Machine-learning estimates for materials that may not exist (not calculations)

ML-r2SCAN with HSE06 band edges run on MgHgAs8 (space group P21), Pm on Hg's site, in the growth that favours it most (remark: further charges may be stable) finished: energy of defect formation with the Fermi level at the gap centre = 1.71 eV